Rough figures, taken from calculations and perturbed at random

Q: What does approximate HSE06 give for Be incorporated on the Si sublattice next to Cl incorporated on the C sublattice (Be<sub>Si</sub>–Cl<sub>C</sub>) in 4H-silicon carbide [P6<sub>3</sub>mc]?
A: The transition level above valence band (+1/0) is 2.53 eV.

Q: What does approximate HSE06 give for C on O's site next to interstitial H in beta-Ga2O3 [C2/m]?
A: The binding energy (positive if they attract) (between neutral defects) is 2.2 eV.

Q: What does approximate HSE06 give for Sc on Zr's site next to Sc on Zr's site in monoclinic ZrO2 [P21/c]?
A: The binding energy (positive if they attract) (Sc_Zr(0) + Sc_Zr(0) → Sc_Zr–Sc_Zr(0)) is 1.54 eV.

Task: estimate the approximate HSE06 result for Si incorporated on the Hf sublattice next to a vacancy on the O sublattice (Si<sub>Hf</sub>–V<sub>O</sub>) in HfO<sub>2</sub> (hafnia) [Pca2<sub>1</sub>].
Answer: binding energy (positive if they attract) (Fermi level at mid-gap) 1.54 eV

Q: What does approximate HSE06 give for F incorporated on the O sublattice (F<sub>O</sub>) in ordered Hf<sub>0.5</sub>Zr<sub>0.5</sub>O<sub>2</sub> [Pc] (an ordered alloy)?
A: The transition level above valence band (0/-1) is 5.01 eV.

Task: estimate the approximate HSE06 result for Li incorporated on the Ga sublattice next to an interstitial F atom (Li<sub>Ga</sub>–F<sub>i</sub>) in α-gallium nitride (remark: Li_Ga–F_i(0) can rearrange into a lower defect; Li_Ga–F_i can rearrange into a lower defect; F_i can rearrange into a lower defect).
Answer: binding energy (positive if they attract) (between neutral defects) 2.33 eV